Approximate values: calculated results with some random noise added.

Note that the approximate r2SCAN (VASP, relaxed) ΔΦBn for the S_Si defect coordinated to 3 Ti and 3 Si at site 1 in plane 1 of Si/a-Ti0.50Si0.50 junction sample 26 is about 0.18 eV.
For a pair made of magnesium incorporated on the zirconium sublattice and carbon incorporated on the oxygen sublattice in monoclinic zirconia (P2_1/c, No. 14) (remark: the host may rearrange around C_O–Mg_Zr(+6); C_O–Mg_Zr(+6) may not be converged; C_O(+6) may not be converged; the host may rearrange around Mg_Zr(+2)), we find the approximate HSE06 binding energy of the complex (Fermi level at the host's own trapped hole's level, energy released on pairing) to be about 0.92 eV.
For AlP/Al0.375Ga0.625P on GaP(001), approximate HSE06 + SOC gives the conduction-band edge of the second layer above that of the first layer as 0.4 eV.
Turning to germanium diffusing interstitially in hafnium silicate (I4_1/amd, No. 141, zircon-type, q = +4) (remark: r2SCAN's barrier changed by +0.46 eV from the smaller supercell to the larger, so it may not be converged in the cell's size), the approximate HSE06 E_mig along [0 0 1] amounts to about 1.13 eV.
Result for cubic Al(110)/orthorhombic NdGaO3(001) (remark: this method failed a lab check: a barrier's change between two metals on one substrate; 4f levels left out), approximate r2SCAN+rVV10 with HSE06 band edges level, ΦBp: 3.47 eV.
When a pair made of a fluorine interstitial defect and phosphorus incorporated on the silicon sublattice in zinc-blende Si0.5Ge0.5 (ordered alloy phase) (remark: P_Si–F_i(+2) can rearrange into a lower defect) is treated with approximate r²SCAN, the charge-state transition level (2+/0) referenced to the VBM is -0.30 eV.
If you need the charge-state transition level (+/0) referenced to the VBM for As on Ge's site next to As on Ge's site in diamond-cubic Ge (Fd-3m), approximate r²SCAN gives 0.3 eV.
If approximate HSE06 is used for O on N's site in β-Si3N4 (P63/m), the resulting metastable charge-state transition level (+/0) under the CBM is 1.60 eV.
Density functional theory with approximate HSE06 puts the binding energy of the complex (neutral defects, energy released on pairing) for a pair made of carbon incorporated on the silicon sublattice and aluminum incorporated on the silicon sublattice in beta-silicon nitride at about 0.64 eV.
[approximate r²SCAN] The energy of segregation from the germanium interior to the interface for the Si0.5Ge0.5/Ge(001) interface containing Cl interstitials (0.78·10¹⁴ at./cm²) (remark: the alloy is an ordered stand-in) is -0.2 eV.
